# Surrogate-model predictions (not simulated directly)

When Cr3VN2 (P-3m1) is calculated with ML-r2SCAN, the r2SCAN plasma frequency is 2.5 eV.

When a CaAg(001)/AlGaAs2(100) [zincblende (110)] junction is calculated with ML-r2SCAN+rVV10 (remark: this method failed a lab check), the work of separation W_sep is 1.5 J/m2.